Learned estimates of DFT results

| Compound | Symmetry | Theory | Result |
|---|---|---|---|
| F-43m BN(111)A on P4bm Ba2TiSi2O8(100), fit 2 | - | ML-r2SCAN+rVV10 with HSE06 band edges | band offset VBM(BN) − VBM(Ba2TiSi2O8) 2.01 eV |
| IrRu11O48 | C2 | ML-DFT-r2SCAN | ε_∞ (r2SCAN) 4.37 |